crystal	functional	remark	result
MgTe0.6875S0.3125/Mg0.1875Cd0.8125S interface, (001) orientation, at the in-plane lattice constant of Hg0.125Cd0.875S	ML-HSE06 with spin–orbit coupling	this method failed a lab check	valence band offset ΔE_v (positive if lower in Cd0.8125Mg0.1875S) 1.11 eV
MgS/AlSb0.8125As0.1875 interface, (001) orientation, at the in-plane lattice constant of InP	ML-HSE06 with spin–orbit coupling	this method failed a lab check	valence band offset ΔE_v (positive if lower in AlAs0.1875Sb0.8125) -2.49 eV
GaAs/AlP0.125As0.875 interface, (001) orientation, at the in-plane lattice constant of In0.25Ga0.75As	ML-HSE06 with spin–orbit coupling	this method failed a lab check	valence band offset ΔE_v (positive if lower in AlAs0.875P0.125) 0.61 eV
In0.5625Al0.4375As/Al0.5625Ga0.4375As on InP(001)	ML-HSE06 with spin–orbit coupling	this method failed a lab check	valence band offset ΔE_v (positive if lower in Al0.5625Ga0.4375As) -0.09 eV
Ge0.96875Si0.03125/Al0.6875Ga0.3125As0.25P0.75 interface, (001) orientation, at the in-plane lattice constant of In0.0625Ga0.9375P	ML-HSE06 with spin–orbit coupling	this method failed a lab check	valence band offset ΔE_v (positive if lower in Al0.6875Ga0.3125As0.25P0.75) 1.52 eV
Zn0.75Mg0.25Se0.25Te0.75/GaSb0.875P0.125 interface, (001) orientation, at the in-plane lattice constant of GaSb	ML-HSE06 with spin–orbit coupling	this method failed a lab check	valence band offset ΔE_v (positive if lower in GaP0.125Sb0.875) -0.98 eV
MgS/Al0.75Ga0.25As0.9375Sb0.0625 interface, (001) orientation, at the in-plane lattice constant of AlAs	ML-HSE06 with spin–orbit coupling	this method failed a lab check	valence band offset ΔE_v (positive if lower in Al0.75Ga0.25As0.9375Sb0.0625) -2.36 eV
InAs/Al0.625In0.375P interface, (001) orientation, at the in-plane lattice constant of Zn0.125Cd0.875Se	ML-HSE06 with spin–orbit coupling	this method failed a lab check	valence band offset ΔE_v (positive if lower in In0.375Al0.625P) 0.46 eV